Surrogate-model predictions

Compound  Theory  Remark  Work of separation [J/m²]
LiTl (110) with a Co2FeSi (111) overlayer  surrogate r²SCAN+rVV10  -  2.43
Ir(111) on Ta2B(101) (CuAl2 structure)  surrogate r²SCAN+rVV10  this method has passed no lab check, and failed one on pairs that react  5.41
Pm-3m SrMnO3(110) on I4mm BaSrTi2O6(100) [perovskite (110)]  surrogate r²SCAN+rVV10  -  2.2
Imm2 Cu2SnTe3(010) on Pnma GeSe(001)  surrogate r²SCAN+rVV10  this method failed a lab check: work of separation  0.32
P21/m TaSe3(10-2) on P42/mnm CrO2(101)  surrogate r²SCAN+rVV10  -  0.76
Al-terminated Ti3AlC2 (0001) (312 MAX structure) covered by Pd (001)  surrogate r²SCAN+rVV10  this method has passed no lab check, and failed one on pairs that react  5.06
Sn (100) with a ZrAl3 (001) overlayer  surrogate r²SCAN+rVV10  -  1.78
SrTl (110) with a LiGa (100) overlayer  surrogate r²SCAN+rVV10  -  1.27